The As vacancy (V$_{As}$) in monoclinic ordered Sn$_{0.5}$Si$_{0.5}$As (No. 10) (under the most favorable growth conditions for the defect) was studied in ML-r2SCAN+rVV10 with HSE06 band edges (remark: further charges may be stable), where its formation energy with the Fermi level at midgap equals 1.83 eV.
A Zn-on-Se antisite (Zn$_{Se}$) in tetragonal ordered Mg$_{0.5}$Zn$_{0.5}$Se (No. 115) (under the most favorable growth conditions for the defect) was studied in ML-r2SCAN+rVV10 with HSE06 band edges (remark: further charges may be stable), where its formation energy with the Fermi level at midgap equals 2.81 eV.
Within ML-r2SCAN with HSE06 band edges, a La-for-Sr substitution (La$_{Sr}$) in monoclinic ordered Ba$_{0.5}$Sr$_{0.5}$Al$_2$O$_4$ (No. 4) (under the most favorable growth conditions for the defect) (remark: further charges may be stable) is found to have a formation energy with the Fermi level at midgap of -1.25 eV.
A Nb interstitial (Nb$_{i}$) in tetragonal Al$_2$InSb$_3$ (No. 115) was studied in an ML model of the study of a defect (r2SCAN+rVV10, against HSE06's band edges) (remark: further charges may be stable), where its mid-gap defect formation energy in the most favourable chemical-potential limit equals 2.97 eV.
A Zn-for-Mg substitution (Zn$_{Mg}$) in rhombohedral BiMg$_2$O$_6$Sb (No. 146) was studied in an ML model of the study of a defect (r2SCAN, against HSE06's band edges, with one trapped carrier's self-interaction removed) (remark: further charges may be stable), where its mid-gap defect formation energy in the most favourable chemical-potential limit equals 0.28 eV.
An O interstitial (O$_{i}$) in orthorhombic Ba$_2$NNbO$_3$ (No. 62) was studied in an ML model of the study of a defect (r2SCAN, against HSE06's band edges) (remark: further charges may be stable), where its mid-gap defect formation energy in the most favourable chemical-potential limit equals 1.99 eV.
A Bi-for-Ge substitution (Bi$_{Ge}$) in monoclinic ordered ZnGeAs$_{1.5}$P$_{0.5}$ (No. 5) (under the most favorable growth conditions for the defect) was studied in ML-r2SCAN with HSE06 band edges (remark: further charges may be stable), where its formation energy with the Fermi level at midgap equals 1.58 eV.
A Mn-for-Se substitution (Mn$_{Se}$) in rhombohedral ordered CdTe$_{0.75}$Se$_{0.25}$ (No. 160) (under the most favorable growth conditions for the defect) was studied in ML-r2SCAN+rVV10 with HSE06 band edges (remark: further charges may be stable), where its formation energy with the Fermi level at midgap equals 1.26 eV.
Within ML-r2SCAN+rVV10 with HSE06 band edges, a H interstitial (H$_{i}$) in triclinic O$_{12}$S$_3$Sn$_2$ (No. 2) (under the most favorable growth conditions for the defect) (remark: further charges may be stable) is found to have a formation energy with the Fermi level at midgap of 1.10 eV.
An As-for-S substitution (As$_{S}$) in monoclinic Cu$_2$GeHgS$_3$Se (No. 8) (under the most favorable growth conditions for the defect) was studied in ML-r2SCAN with HSE06 band edges (remark: further charges may be stable), where its formation energy with the Fermi level at midgap equals 0.92 eV.
Within ML-r2SCAN+rVV10 with HSE06 band edges, an O-for-As substitution (O$_{As}$) in monoclinic As$_2$BaGa$_2$ (No. 14) (under the most favorable growth conditions for the defect) (remark: further charges may be stable) is found to have a formation energy with the Fermi level at midgap of 1.96 eV.
The Ga vacancy (V$_{Ga}$) in cubic ordered Ga$_{0.25}$Al$_{0.75}$As (No. 215) (under the most favorable growth conditions for the defect) was studied in ML-r2SCAN with HSE06 band edges (remark: further charges may be stable), where its formation energy with the Fermi level at midgap equals 2.96 eV.